Machine-learned estimates follow: all values approximate what the named method would give, and none is a calculation or measurement. Some random noise has been added.

Applied to an interface holding an amount of N equivalent to 0.60 ML between CuPd(110) and Hf-ended orthorhombic perovskite-type SrHfO3(101) (remark: this method failed a lab check: a work of adhesion's change between two substrates), ML-r2SCAN+rVV10 gives the work of separation as 0.19 J/m2.
With the ML-r2SCAN functional, the interface segregation energy (referenced to the dopant inside the semiconductor, negative if the best interface site attracts it) for a substitutional Mg atom at the boundary between Si(001) and a film of TaGe2 (remark: an idealized interface) works out to -2.5 eV.
Estimated association energy (energy released on pairing, with all species neutral) for the nearest-neighbour pair of S on the Si sublattice and one Pd atom in an interstitial position in SiGe, ordered as zinc blende (the real alloy is random) (ML-HSE06): 1.06 eV.
For the Al(111)/antifluorite-type Li2O(111) stack with 9.5 F atoms per square nanometre between the layers (remark: not checked against measurements), ML-r2SCAN gives the relaxed separation work as about 0.37 J/m².
Applied to S substituting for Si at the junction of Ca2N (relaxed from COD 2200084) and Si(111) (remark: an idealized interface), ML-r2SCAN gives the dopant segregation energy (best interface site relative to the semiconductor interior, negative if the interface is preferred) as -3.0 eV.
In the ML-HSE06 description of Bi occupying one N site next to Bi substituting for N in β-Si3N4, the neutral-state binding energy is 0.1 eV.
Turning to the nearest-neighbour configuration of an extra Nb atom between lattice sites and a substitutional Sn atom in germanium, the ML-HSE06 pair binding energy (energy of the isolated neutral defects minus that of the neutral pair) amounts to 0.7 eV.
Question: For the Sc(0001)/TaN-ended TaN(0001) (ε-TaN structure) boundary decorated with Cl at a dose of 1.3e15 cm^-2 (remark: not checked against measurements), what is the interfacial work of separation (both surfaces relaxed, impurity retained by the one that binds it more strongly) in ML-r2SCAN? Answer: 0.2 J/m2.
ML-HSE06 predicts the pair binding energy (neutral charge states, negative if unbound) for the vanadium interstitial immediately neighbouring the vanadium interstitial in Si (Fd-3m) to be about 1.3 eV.
According to ML-r2SCAN+rVV10, the relaxed work of adhesion for the Cr(110)-on-B-type pentoxide-type Ta2O5(111) interface carrying an amount of Si equivalent to 0.56 ML (remark: this method failed a lab check: a work of adhesion's change between two substrates) equals 1.3 J/m².
This section concerns N substituting for Si at the interface that Si(001) forms with Na (remark: an idealized interface), whose segregation energy per atom (most stable interface position minus a position inside the semiconductor) in ML-r2SCAN is about -2.06 eV.
The ML-HSE06 complex binding energy (sum of the two neutral formation energies minus that of the neutral pair) for monolayer WSe2 containing Te occupying one Se site and Cr substituting for W as nearest neighbours is 0.8 eV.
ML-HSE06 puts the binding energy for N substituting for P directly beside N occupying one P site in zinc-blende InP (remark: all defects neutral) at 0.4 eV.
Property: pair stabilization energy (energy saved by combining two neutral defects into a neutral complex); system: Pd on the Ge sublattice paired with P occupying one Si site at nearest-neighbour distance in SiGe, ordered as zinc blende (the real alloy is random); ML-HSE06 value: 1.9 eV.
The ML-r2SCAN+rVV10 functional places the interfacial work of separation for Ni(001) on TaN(001) (rock salt structure) with 4.2 atoms/nm² of S where the two meet (remark: this method has passed no lab check, and failed one on pairs that react) at 1.9 J/m2.
If ML-r2SCAN is used for Ba(110) deposited over an amount of B equivalent to 2.12 ML on N-ended Ti3AlN(001) (antiperovskite structure) (remark: not checked against measurements), the resulting work of adhesion (energy per area to part the interface into relaxed surfaces, leaving the impurity where the energy is lower) is about 2.45 J/m².
